Surrogate-model predictions

We ran ML-estimated DFT-HSE06 on Pd on C's site next to Ti on Si's site in 4H-SiC (space group P63mc) (remark: shallow levels aren't counted) and found that its (+/0) defect level above the top of the valence band is 1.28 eV.

We ran ML-estimated DFT-HSE06 on the Cu-As pair (Cu_i–As_Si) in alpha-quartz SiO2 (remark: shallow levels aren't counted) and found that its (+/0) defect level above the top of the valence band is 3.1 eV.

We ran ML-DFT-HSE06 on Nb on Hf's site next to interstitial Mn in monoclinic HfO2 (space group P21/c) (remark: shallow levels aren't counted) and found that its (4+/3+) defect level above the top of the valence band is 1.88 eV.